{"compound": "CaY2Te4", "space_group": "#12", "method": "ML-DFT-r2SCAN", "remark": "without LO-TO splitting", "ω_max(Γ) [cm-1]": 204}
{"compound": "C9Tl9Br3O2", "space_group": "#2", "method": "ML-r2SCAN+rVV10", "hole mass [m0]": 0.78}